{"formula": "film of Fmmm Cs2P3(111) on 6H SiC(0001)B", "xc": "ML-r2SCAN+rVV10 with HSE06 band edges", "electron barrier from SiC into Cs2P3 [eV]": -0.54}
{"formula": "Pn-3m SiC2N4(100) on Pnma LaYO3(001)", "xc": "ML-r2SCAN+rVV10 with HSE06 band edges", "electron barrier from LaYO3 into SiC2N4 [eV]": -0.90}
{"formula": "film of F-43m ZnSe(110) on Pmn2_1 AgCd2GaS4(110)", "xc": "ML-r2SCAN+rVV10 with HSE06 band edges", "electron barrier from AgCd2GaS4 into ZnSe [eV]": 0.47}
{"formula": "film of Cmcm InVO4(010) on Pm-3m KTaO3(110)", "xc": "ML-r2SCAN+rVV10 with HSE06 band edges", "electron barrier from KTaO3 into InVO4 [eV]": -0.11}